# Estimates from a network trained on simulations for possibly hypothetical materials

single-layer WSi2N4 contacted by WSi2 (110); ML-r2SCAN+rVV10; unrelaxed work of separation 0.4 J/m²